Calculated results with some random noise added

Within approximate HSE06, Nb on Hf's site next to S on O's site in monoclinic HfO2 [P21/c] (remark: a level of Nb_Hf–S_O may be missing) is found to have a pair binding energy for Nb_Hf^{1+} + S_O^{0} -> (Nb_Hf-S_O)^{1+} (positive = bound) of 0.47 eV.
A vacancy of Si next to a vacancy of Si in 3C-SiC [F-43m] was studied in approximate HSE06 (remark: v_Si–v_Si(0) can rearrange into a lower defect; v_Si can rearrange into a lower defect), where its pair binding energy for neutral pair from neutral constituents (positive = bound) equals 0.45 eV.
Within approximate r2SCAN, migration of the silver interstitial in rhombohedral LiTaO3 [R3c] (q=+2, unpaired electrons: 1) is found to have a migration energy barrier Em parallel to the (0 0 1) plane of 1.32 eV.
Within approximate HSE06, P on Te's site next to P on Te's site in zinc-blende CdTe [F-43m] (remark: a lower state of P_Te–P_Te(+1) may be missing) is found to have an E(1+/2+) - E_VBM of 0.11 eV.